A fitted model's guesses for possibly hypothetical materials (not first-principles results)

Compound & Symmetry & Theory & Remark & Result \\
\hline
amorphous Sb$_{17}$Se$_{40}$Te$_{43}$ & - & ML-r2SCAN+D3 & a learned potential made the glass & estimated E$_g$ (without band tails) 0.94 eV \\
Ni3Zr & P63/mmc & ML-r2SCAN & - & elastic shear modulus 79 GPa \\